Predictions of a model fitted to DFT for possibly hypothetical materials

[ML-r2SCAN] EuFeAl4P2 [P4/mmm]: lowest plasmon frequency = 16.7 eV
[ML-r2SCAN] SrFeGeN [No. 129]: worst-axis resistivity scaling figure of merit ρ0 × λ = 245 ×10⁻¹⁶ Ω m²
[ML-r2SCAN] Sr₃Ni₂Si₉ [No. 71]: interband contribution to ε2 at 1.5 eV = 22.0
[ML-HSE06 + spin-orbit coupling] GaAs/In₀.₀₆₂₅Al₀.₉₃₇₅As₀.₁₈₇₅P₀.₈₁₂₅ interface, pseudomorphic on InP(001): estimated band gap Eg of In₀.₀₆₂₅Al₀.₉₃₇₅As₀.₁₈₇₅P₀.₈₁₂₅ = 1.52 eV
[ML-r2SCAN] Cu₃(TeO₃)Br₃ [No. 2]: estimated minimum direct band gap = 0.47 eV
[ML-r2SCAN] Nb5La3 [P63/mcm]: spectral reflectance R(λ) at 550 nm = 60.5 %
[ML-r2SCAN] C₉H₁₃CuN₄S₄ [No. 2]: r²SCAN energy gap without spin-orbit interaction = 0.79 eV
[ML-r2SCAN] TiAu₆Pd₂ [No. 12]: visible light transmission (VLT) through a 10 nm film = 15.4 %
[ML-r2SCAN] NiGe2Pb3Bi3 [P-62m]: V/N = 26.5 Å³ per atom
[ML-HSE06 + spin-orbit coupling] In₀.₀₆₂₅Al₀.₁₈₇₅Ga₀.₇₅As/Ge₀.₃₄₃₇₅Si₀.₆₅₆₂₅ interface, pseudomorphic on GaAs(001): estimated band gap Eg of Si₀.₆₅₆₂₅Ge₀.₃₄₃₇₅ = 0.83 eV
[ML-r2SCAN+rVV10] Cs₂ThBr₅Cl [No. 107]: vibrational free energy F_vib at T = 298 K = -85 meV atom⁻¹
[ML-r2SCAN] Sr3Zr6In12Au5 [P4/mmm]: crystal binding energy relative to isolated atoms = 3.83 eV atom⁻¹